Predictions of a model fitted to DFT for real and hypothetical materials:

Calculations on SrCa3Ge2 (space group Pmc21) (at 300 K) with ML-r2SCAN meta-GGA yield a median group speed of heat-conducting phonon modes of 2.20 km s⁻¹.
Calculations on Sr₃CaMg₂₀As₁₆ (space group Pnma, No. 62) (for T = 300 K) with ML-r2SCAN meta-GGA yield a median group speed of heat-conducting phonon modes of 2.37 km s⁻¹.
Calculations on CoGa₂Se₄ (space group I-4, No. 82) (for T = 300 K) with ML-r2SCAN meta-GGA yield a median group speed of heat-conducting phonon modes of 2.15 km s⁻¹.
With ML-r2SCAN meta-GGA, we obtain for Nd₇Gd₃Cr₇H₇RuO₄₂ (space group P2₁/c, No. 14) (for T = 300 K) a median group speed of heat-conducting phonon modes of 2.50 km s⁻¹.
Calculations on Ba₂Be(AsO₄)₂ (space group C2/m, No. 12) (for T = 300 K) with ML-r2SCAN meta-GGA yield a median group speed of heat-conducting phonon modes of 2.36 km s⁻¹.
Calculations on Mg₃Si₆As₈ (space group R-3m, No. 166) (for T = 300 K) with ML-r2SCAN meta-GGA yield a median group speed of heat-conducting phonon modes of 2.60 km s⁻¹.
Calculations on SrCa₂CdGa₈O₁₆ (space group P-1, No. 2) (for T = 300 K) with ML-r2SCAN meta-GGA yield a median group speed of heat-conducting phonon modes of 2.57 km s⁻¹.
Calculations on NiMoO₄ (space group Cmcm, No. 63) (for T = 300 K) with ML-r2SCAN+U yield a median group speed of heat-conducting phonon modes of 2.90 km s⁻¹.
Calculations on KCuIn2Te2Se2 (space group C2) (at 300 K) with ML-r2SCAN+rVV10 yield a median group speed of heat-conducting phonon modes of 1.42 km s⁻¹.
Calculations on FeGeSi (space group Cmce, No. 64) (for T = 300 K) with ML-r2SCAN meta-GGA yield a median group speed of heat-conducting phonon modes of 3.55 km s⁻¹.
With ML-r2SCAN meta-GGA, we obtain for Cs₃Na₂AlAgP₉ (space group Cmce, No. 64) (for T = 300 K) a median group speed of heat-conducting phonon modes of 1.56 km s⁻¹.
Calculations on Mg₃Ga₂P₄ (space group C2/c, No. 15) (for T = 300 K) with ML-r2SCAN+rVV10 yield a median group speed of heat-conducting phonon modes of 2.96 km s⁻¹.
Calculations on InSiS₃ (space group P-31m, No. 162) (for T = 300 K) with ML-r2SCAN+rVV10 yield a median group speed of heat-conducting phonon modes of 2.94 km s⁻¹.
With ML-r2SCAN meta-GGA, we obtain for AgP2 (space group P21/c) (at 300 K) a median group speed of heat-conducting phonon modes of 2.04 km s⁻¹.
With ML-r2SCAN meta-GGA, we obtain for YbY₂RhF₁₂ (space group P6₃/mmc, No. 194) (for T = 300 K) a median group speed of heat-conducting phonon modes of 2.51 km s⁻¹.
With ML-r2SCAN meta-GGA, we obtain for Y₂RhTiO₆ (space group P2₁/c, No. 14) (for T = 300 K) a median group speed of heat-conducting phonon modes of 3.30 km s⁻¹.